Estimated by a model fitted to DFT

The nearest-neighbour pair of Li at an interstitial site and the Sn-on-Ga substitution in hexagonal GaN was studied in estimated HSE06, where its binding energy of the complex formed via Sn_Ga(+1) + Li_i(+1) + 2 e⁻ → Sn_Ga–Li_i(0) equals -0.13 eV.
The 1NN complex of an extra Ni atom between lattice sites with Re at a site normally held by Al in sapphire (Al2O3) was studied in surrogate HSE06, where its pair binding energy (Re_Al(+1) + Ni_i(0) → Re_Al–Ni_i(+1)) equals 0.99 eV.